About these data: all values are estimated by a machine-learned model of the named method and are neither calculated nor measured. Some random noise has been added.

The total binding energy (neutral cluster relative to all its separate neutral parts, positive if bound) for the N2BiV complex in diamond-cubic Ge, according to ML-estimated HSE06, is 5.50 eV.
Based on ML-estimated HSE06, the pair binding energy for neutral pair from neutral constituents (positive if bound) for substitutional S complexed with a Zn interstitial defect in diamond-cubic germanium is estimated at 2.1 eV.
Q: What is the ML-estimated HSE06 pairing energy for neutral defects (energy cost of separating the pair) for a complex of the Se vacancy and Be on the W site (V_Se–Be_W) in 2H-WSe₂ (P6₃/mmc)? A: 1.5 eV.
We consider In on Si's site next to Sr on Ge's site in zinc-blende SiGe (F-43m, an ordered alloy), for which the ML-estimated HSE06 binding energy for neutral pair from neutral constituents (> 0 is attractive) is 1.03 eV.
The entry for a barium–tungsten defect pair (Ba_Ge–W_Ge) in Ge records the ML-estimated HSE06 binding energy (neutral pair from neutral constituents, positive if bound) as about 1.9 eV.
With the ML-estimated HSE06 functional, the binding energy (positive if they attract) (between neutral defects) for the (Pd_i + Cr_i) complex in C (Fd-3m) works out to 3.38 eV.
